Estimated by a model fitted to DFT

monoclinic ZrO2 in P21/c, vacancy of O next to interstitial F; ML-HSE06 hybrid DFT; complex binding energy (> 0 is attractive) for V_O⁰ + F_i¹⁻ → (V_O–F_i)¹⁻: 0.75 eV